formula; symmetry; case; theory; remark; result
Ga6Ge3TeS2; I-42d; Ge on Ga's site; ML-HSE06; further charges may be stable; transition level above valence band (0/-1) 1.22 eV
Hf2Zr5PPd9; Pm; -; ML-r2SCAN; -; estimated band gap 0.00 eV
Ta₂₅.₈Y₃.₉O₇₀.₃ glass; -; -; ML-r²SCAN+rVV10; a learned potential made the glass; Young's modulus 92 GPa
bilayer of SnLa₂Se₄; -; -; ML-r²SCAN+rVV10; this method failed a lab check; work of separation 0.321 J/m²
amorphous Si68B20La12 oxide; -; -; ML-r²SCAN+rVV10; a learned potential made the glass; Young's modulus 55 GPa
Al₃GaAsP₃; No. 38; tellurium-on-arsenic substitution; ML-DD-RSH-CAM; further charges may be stable; transition level above valence band (+1/0) 2.18 eV
lithium bromide; No. 220; -; ML-r²SCAN+rVV10; -; energy of formation -1.69 eV per atom
LaSc0.5Lu0.5O3/BiLuO3 on GdScO3(001); -; -; an ML model of a dielectric-dependent hybrid with spin–orbit coupling; this method failed a lab check; electron barrier from the first layer into the second -2.02 eV
Bi₂₂La₁₈O₆₀ glass; -; -; ML-r2SCAN; a learned potential made the glass; static dielectric constant 22.6
Ti2WO6; P21/m; -; ML-HSE06; -; estimated band gap 0.63 eV
HfGaBiP2S10; P21; -; ML-r²SCAN+rVV10 and PBEsol+U; -; static permittivity 13.2
FrAcSe2; R-3m; -; ML-r²SCAN+rVV10; -; bulk modulus 32.7 GPa
elemental chromium; No. 223; S at infinite dilution; ML-r2SCAN; -; heat of solution from its element 0.85 eV
Zn5Ga15CuNi3O32; Imma; -; ML-HSE06; -; electronic permittivity 3.98
Sr₇Mg₂N₆; No. 12; (113̄) surface plane; ML-r²SCAN+U; -; surface energy 0.70 J/m²
MgZnMo₄S₆N₆; No. 150; -; ML-r2SCAN; -; bulk modulus 53 GPa